Rough figures, taken from calculations and perturbed at random

The Al–Ti complex (Al_Hf–Ti_Hf) in baddeleyite-type hafnia was studied in approximate HSE, where its binding energy E_b (positive means attraction) for Al_Hf′ + Ti_Hf× ⇌ (Al_Hf–Ti_Hf)′ equals 0.33 eV.